1. cubic TiCo4Rh in F-43m: ML-DFT-r2SCAN predicted electronic band gap 0.00 eV
2. Tm/AlGaN2(000-1) stack: ML-r2SCAN with HSE06 band edges (remark: this method failed a lab check; 4f levels left out) n-SBH 1.43 eV